crystal, symmetry, system, theory, surface energy [J m⁻²]
(001)-oriented Ga4Mo3Si2 surface, C2, -, ML-r2SCAN, 1.89
Ca2AlPN4, P21, (100) surface, ML-r2SCAN, 1.28
(001)-oriented Hf3Ca2Sr4O10S2 surface, P2_1/c, -, ML-r2SCAN, 0.60
(31-1)-oriented VTi7LaTe6Se8 surface, C2/m, -, ML-r2SCAN, 0.36
Y4GaTe10P, I-4, (100) surface, ML-r2SCAN+rVV10, 0.45
Sc6FeLi2, P-62m, (10-10) surface, ML-r2SCAN+rVV10, 1.08
(116)-oriented Bi2Au2Sr surface, I4/mmm, -, ML-r2SCAN, 0.39
(110)-oriented Ga10TiLi3Si8O34 surface, P-42m, -, ML-r2SCAN, 1.12
FrCuZrS3, Cmcm, (010) surface, ML-r2SCAN+rVV10, 0.40
SrNi3, C2/m, (110) surface, ML-r2SCAN, 1.15
(001)-oriented Ga2Cu2Sr surface, P4/nmm, -, ML-r2SCAN, 1.01
(001)-oriented Ga3Cr2V8MnZr surface, Pmm2, -, ML-r2SCAN, 2.07
(111)-oriented Lu2IBr3 surface, Pnnm, -, ML-r2SCAN, 0.10
(310)-oriented InPd2Pu2 surface, P4/mbm, -, ML-r2SCAN, 1.13
(10-10)-oriented SnGe4Te9 surface, P321, -, ML-r2SCAN, 0.19
(001)-oriented BiMgCa2N surface, P2_1/m, -, ML-r2SCAN+rVV10, 0.85